Machine-learning estimates, not calculations

We ran ML-estimated HSE06 on F on the S sublattice immediately neighbouring As substituting for S in zinc-blende ZnS and found that its pair binding energy for a Fermi level at the conduction band's bottom is 0.07 eV. We ran ML-HSE06 on Al occupying one Ga site directly beside Sr substituting for Ga in beta-Ga2O3 in C2/m and found that its charge-neutral pair binding energy is 0.13 eV. We ran surrogate HSE06 on a complex of a F_i interstitial and a Ni atom at an interstitial site in monoclinic HfO2 and found that its binding energy of the complex formed via F_i(-1) + Ni_i(-1) → F_i–Ni_i(-2) is 0.21 eV. When an extra, interstitial Cr atom paired with an extra, interstitial Na atom in cubic diamond (C) is calculated with ML-estimated HSE06, the binding energy (positive if they attract) (Cr_i(+1) + Na_i(+1) → Cr_i–Na_i(+2)) is -0.31 eV. When Ca on the Al sublattice immediately neighbouring one P atom in place of a host As atom in zinc-blende AlAs is calculated with surrogate HSE06, the neutral-state association energy is 0.33 eV. When In on Si's site next to Pd on Si's site in silicon is calculated with ML-estimated HSE06, the Fermi-level-dependent binding energy at mid-gap is 0.78 eV. We ran surrogate HSE06 on Zn on In's site next to interstitial Co in zinc-blende InP in F-43m and found that its E_B (neutral) is 1.88 eV. When Sn substituting for Al directly beside In occupying one Al site in α-Al2O3 in R-3c is calculated with surrogate HSE06, the fixed-charge binding energy (q = +1) is 0.03 eV.